Surrogate-model predictions

monoclinic HfO2 (P21/c), first-neighbour pair formed by the Y_Hf substitutional defect and Br at a site normally held by O by ML-predicted HSE06 (remark: shallow levels aren't counted) -> -1/-2 charge-state transition energy above the VBM 5.41 eV
alpha-quartz GeO2 (P3121), calcium at a germanium site paired with an extra, interstitial lithium atom by ML-predicted HSE06 (remark: shallow levels aren't counted) -> +1/0 thermodynamic level (from VBM) 1.6 eV
β-Si3N4, single Hf atom replacing Si with the Re-on-Si substitution as its nearest neighbour by ML-estimated HSE06 (remark: shallow levels aren't counted) -> transition level for -1/-2 relative to the VBM 4.78 eV
hexagonal BN, Cd atom occupying a B site next to a F interstitial by estimated HSE06 (remark: shallow levels aren't counted) -> E(0/-1) − E_VBM 1.89 eV
β-Ga2O3, Mg on Ga's site next to P on O's site by estimated HSE06 (remark: shallow levels aren't counted) -> location of ε(-1/-2) above the valence band edge 3.23 eV
ceria (CeO2) (Fm-3m), interstitial H in the first coordination shell of F substituting for O by ML-predicted HSE06 (remark: shallow levels aren't counted) -> +2/+1 charge-state transition energy above the VBM 3.25 eV
cuprite Cu2O, As on O's site next to interstitial Li by ML-estimated HSE06 (remark: shallow levels aren't counted) -> +1/0 thermodynamic level (from VBM) 0.25 eV
InGaZnO4 (P2/m), P in place of one O atom next to an extra, interstitial Cr atom, an ordered alloy by surrogate HSE06 (remark: shallow levels aren't counted) -> location of ε(+5/+3) above the valence band edge 0.79 eV
hafnon, HfSiO4, In_Hf-Zr_Hf complex by ML-estimated HSE06 (remark: shallow levels aren't counted) -> 0/-1 charge-state transition energy above the VBM 0.44 eV
wurtzite GaN (P63mc), V_Ga-N_i pair by ML-HSE06 (remark: shallow levels aren't counted) -> (+1/0) level measured from the valence band maximum 1.08 eV
CaF2 (Fm-3m), substitutional Te on the F sublattice paired with interstitial Co by surrogate HSE06 (remark: shallow levels aren't counted) -> transition level above valence band (+2/+1) 3.48 eV
rutile SnO2, complex of a vacancy on the Sn sublattice and one Cu atom in an interstitial position at nearest-neighbour separation by ML-estimated HSE06 (remark: shallow levels aren't counted) -> location of ε(-1/-2) above the valence band edge 2.43 eV
ZrSiO4 (I41/amd), Ag on Si's site next to interstitial Na by estimated HSE06 (remark: shallow levels aren't counted) -> 0/-1 thermodynamic level (from VBM) 1.8 eV
4H-SiC, Ga occupying one C site paired with Ga substituting for C at nearest-neighbour distance by ML-predicted HSE06 (remark: shallow levels aren't counted) -> +1/0 level, VBM-referenced 0.74 eV
rhombohedral LaAlO3, Ag_Al substitution paired with Ba substituting for La by ML-predicted HSE06 (remark: shallow levels aren't counted) -> ε(0/-1) above the valence band maximum 0.54 eV
orthorhombic Si2N2O, F on O's site next to Mg on Si's site by ML-HSE06 (remark: shallow levels aren't counted) -> transition level above valence band (-1/-3) 5.7 eV
zinc oxide (ZnO), niobium on the zinc site neighboring vanadium in an interstitial position by ML-hybrid DFT (HSE06) (remark: shallow levels aren't counted) -> transition level above valence band (+6/+5) 0.47 eV
zinc-blende ZnSe (F-43m), V_Zn-Cr_i pair by surrogate HSE06 (remark: shallow levels aren't counted) -> transition level above valence band (0/-1) 1.31 eV
α-quartz SiO2, complex of Zr at a site normally held by Si and Y on the Si sublattice at nearest-neighbour separation by ML-predicted HSE06 (remark: shallow levels aren't counted) -> transition level above valence band (+1/0) 1.18 eV
m-ZrO2, carbon in place of one zirconium atom beside an Al_Zr substitution by estimated HSE06 (remark: shallow levels aren't counted) -> position of the +1/0 level above the VBM 0.89 eV
corundum (Al2O3), Ti occupying one Al site paired with the Fe_i defect at nearest-neighbour distance by ML-HSE06 (remark: shallow levels aren't counted) -> +4/+3 thermodynamic level (from VBM) 1 eV
Si-I, 1NN complex of a single H interstitial with a single Cu interstitial by ML-estimated HSE06 (remark: shallow levels aren't counted) -> transition level above valence band (+2/0) 0.04 eV
anatase TiO2, nearest-neighbour pair of an interstitial N atom and Si occupying one Ti site by estimated HSE06 (remark: shallow levels aren't counted) -> location of ε(+1/0) above the valence band edge 2.49 eV
zinc-blende GaAs (F-43m), interstitial H next to interstitial O by ML-predicted HSE06 (remark: shallow levels aren't counted) -> transition level for +1/-1 relative to the VBM 1 eV